Estimated by a model fitted to DFT

With ML-HSE06, we obtain for Fe on the Ga site next to substitutional Zr on the Ga sublattice in ZB GaAs a Fermi-level-dependent binding energy at the conduction band's bottom of 0.4 eV.
With estimated HSE06, we obtain for one Cu atom in an interstitial position in the first coordination shell of Te at a site normally held by Si in 4H-SiC a binding energy for Te_Si(0) + Cu_i(0) → Te_Si–Cu_i(0) of 0.96 eV.
With surrogate HSE06, we obtain for Hf migration by the interstitial mechanism in AlN [P63mc] (wurtzite, charge +2) a migration energy of 2.01 eV.
With ML-r2SCAN, we obtain for interstitial beryllium diffusion in YF3 [Pnma] (orthorhombic, charge +2) a migration barrier of 0.93 eV.
Calculations on a complex of bromine on the oxygen site and substitutional yttrium on the silicon sublattice in zircon, ZrSiO4 with surrogate HSE06 (remark: shallow levels aren't counted) yield an energy of the +2/+1 transition above the valence band top of 0.6 eV.
Calculations on a nearest-neighbor pair of Zr on the In site and Si in place of one O atom in bixbyite In2O3 with estimated HSE06 yield a binding energy (positive if they attract) (Fermi level at the host's own trapped hole's level) of -1.76 eV.
With surrogate HSE06, we obtain for interstitial Fe next to interstitial N in bixbyite Sc2O3 (remark: shallow levels aren't counted) a transition level above valence band (0/-1) of 3.96 eV.
Calculations on a single Zr atom replacing Si with the B-on-Si substitution as its nearest neighbour in β-Si3N4 with estimated HSE06 (remark: shallow levels aren't counted) yield a transition level above valence band (0/-1) of 0.91 eV.
With ML-HSE06, we obtain for the nearest-neighbour pair of the Ti_C substitutional defect and Ge at a site normally held by C in diamond (C) a pair binding energy (Ge_C(0) + Ti_C(0) → Ge_C–Ti_C(0)) of -1.75 eV.
Calculations on a nearest-neighbor pair of a H interstitial and a Ga atom occupying a Si site in α-quartz SiO2 with ML-HSE06 yield a neutral complex dissociation energy of 6 eV.
With surrogate HSE06 hybrid DFT, we obtain for interstitial Li next to interstitial vanadium (V, which isn't a vacancy) in diamond-cubic Ge [Fd-3m] a binding energy (energy released on pairing) for Li_i (q = +1) + vanadium_i (q = +1) ⇌ (Li_i-vanadium_i) (q = +2) of 0.06 eV.
With ML-HSE06, we obtain for the Y-on-Al substitution and substitutional Na on the Al site side by side in α-Al2O3 a binding energy (positive if they attract) (Na_Al(0) + Y_Al(0) → Na_Al–Y_Al(0)) of 0.53 eV.